Estimates for ideal, clean interfaces

1. I4/mcm KN3(001) on Imma Zn2SnO4(001) [spinel (100)]: ML-r2SCAN+rVV10 ideal work of separation 0.63 J/m^2